Approximate values from a learned model for possibly hypothetical materials:

When a ScAl$_{3}$(110) contact to GdNbO$_{4}$(110) is calculated with ML-r2SCAN+rVV10 with HSE06 band edges (remark: this method failed a lab check; 4f levels left out), the electron Schottky barrier is 0.79 eV.